Surrogate-model predictions for real and hypothetical materials (not calculations).

When the Ga2Ge2Te7 (001) surface (P2_1/c) is calculated with ML-r2SCAN meta-GGA, the direction-averaged surface stress (tensile positive) is 0.1 N/m.
We ran ML-r2SCAN meta-GGA on the manganese ruthenium germanide MnRuGe (P4/nmm) and found that its unsigned degree of spin polarisation at EF is 1 %.
When W5Ni6Mg intermetallic (Immm) is calculated with ML-r2SCAN meta-GGA, the highest plasma frequency ωp in any direction is 4.8 eV.
When the francium sodium cadmium sulfide FrNaCdS2 (I-4m2) is calculated with ML-r2SCAN+rVV10, the electron effective mass in the ab plane is 0.25 m_e.